{"compound": "ScCrO2Cl2", "space_group": "#25", "method": "ML-DD-r2SCANH with spin-orbit coupling", "predicted band gap [eV]": 4.78}
{"compound": "Cs8Na4CrIn3Br24", "space_group": "Cc", "method": "ML-HSE", "predicted band gap [eV]": 2.92}
{"compound": "VCr7Ga3CuN9", "space_group": "Amm2", "method": "ML-HSE", "predicted band gap [eV]": 0.00}
{"compound": "H6IrCN3O4", "space_group": "#31", "method": "ML-G0W0 with spin-orbit coupling", "predicted band gap [eV]": 4.15}
{"compound": "Pb2Ga2Te5", "space_group": "P-3m1", "method": "ML-HSE", "predicted band gap [eV]": 0.09}
{"compound": "MgAl2GeSb4", "space_group": "#121", "method": "ML-HSE", "predicted band gap [eV]": 1.04}
{"compound": "Cs2SnP2", "space_group": "Ibam", "method": "ML-HSE", "predicted band gap [eV]": 2.08}
{"compound": "Ga2InP3", "space_group": "#157", "method": "ML-HSE", "predicted band gap [eV]": 1.95}
{"compound": "CaMnZnP2", "space_group": "#156", "method": "ML-HSE", "predicted band gap [eV]": 1.44}
{"compound": "Cs2NbI4Br2", "space_group": "#36", "method": "ML-HSE", "predicted band gap [eV]": 1.43}
{"compound": "Mg24Ni7MnO32", "space_group": "#221", "method": "ML-HSE", "predicted band gap [eV]": 3.70}
{"compound": "NiSbO(PO4)", "space_group": "#14", "method": "ML-HSE", "predicted band gap [eV]": 4.61}